Estimated by a model fitted to DFT

| Compound | Symmetry | Case | Method | Remark | Result |
|---|---|---|---|---|---|
| alpha-quartz GeO2 | - | one Ti atom in place of a host Ge atom immediately neighbouring a single F atom replacing O | surrogate HSE06 | shallow levels aren't counted | +1/-1 level, VBM-referenced 4.29 eV |
| polar orthorhombic HfO2 | - | Si_O-W_Hf complex | surrogate HSE06 | shallow levels aren't counted | E(+6/+4) − E_VBM 2.32 eV |
| hexagonal La2O3 | P-3m1 | complex of tungsten at a lanthanum site and a vacant oxygen site | estimated HSE06 | shallow levels aren't counted | ε(-3/-4) − E_V 5.05 eV |
| rock-salt MgO | - | single N atom replacing O with an extra F atom between lattice sites as its nearest neighbour | ML-estimated HSE06 | shallow levels aren't counted | E(+1/0) − E_VBM 1.41 eV |
| α-Al2O3 | R-3c | complex of an iron atom occupying an aluminum site and an O_i interstitial | estimated HSE06 | shallow levels aren't counted | energy of the -1/-2 transition above the valence band top 4.14 eV |
| HfZrO4 | Pc | nearest-neighbor pair of N substituting for O and Lu on the Hf site, an ordered alloy | estimated HSE06 | shallow levels aren't counted | transition level above valence band (+3/+2) 1.34 eV |
| silicon | - | Co_i interstitial next to a Na_i interstitial | surrogate HSE06 | shallow levels aren't counted | thermodynamic +2/+1 level above the valence band 0.71 eV |